Learned estimates of DFT results (not first-principles results).

* rhombohedral ScLa3O6 in #148, lanthanum-on-scandium antisite: ML-DD-RSH-CAM (remark: further charges may be stable) transition level above valence band (0/-1) 6.0 eV
* monoclinic strontium selenite in #11, nitrogen replacing oxygen: ML-HSE06 hybrid DFT (remark: further charges may be stable) transition level above valence band (0/-1) 2.1 eV